# Estimates from a network trained on simulations for real and hypothetical materials

ML-DFT-r2SCAN predicts that Ni13 Rh2 in P-1, triclinic has a cohesive energy of 4.76 eV/atom. ML-DFT-r2SCAN gives Ti23V4Ir2W18 in P6322 a cohesive energy of 6.27 eV/atom. ML-DFT-r2SCAN predicts that Bi1 Pt4 in P-42_1c, tetragonal has a cohesive energy of 5.05 eV/atom. ML-DFT-r2SCAN predicts that Cr2 Mo1 in P-3m1, trigonal has a cohesive energy of 4.05 eV/atom. ML-DFT-r2SCAN predicts that C2 Li2 W1 in P6_3/mmc, hexagonal has a cohesive energy of 5.27 eV/atom. ML-DFT-r2SCAN gives Au2 Bi1 Pd1 in Pmmn, orthorhombic a cohesive energy of 3.39 eV/atom. ML-DFT-r2SCAN predicts that Sb4 V3 Y1 in Fmmm, orthorhombic has a cohesive energy of 4.03 eV/atom. ML-r2SCAN+rVV10 predicts that Cs2 Rh1 Se3 in C2/m, monoclinic has a cohesive energy of 3.41 eV/atom. ML-r2SCAN+rVV10 gives La8SnSb4Pb in I-42d a cohesive energy of 4.89 eV/atom. ML-DFT-r2SCAN gives Li4Rh5Cu2 in P2/m a cohesive energy of 3.89 eV/atom. ML-r2SCAN+rVV10 predicts that C10H12CoCl2O6Se in C2/c, monoclinic has a cohesive energy of 4.63 eV/atom. ML-r2SCAN+rVV10 gives GdS2Br2 in P-1 a cohesive energy of 4.19 eV/atom.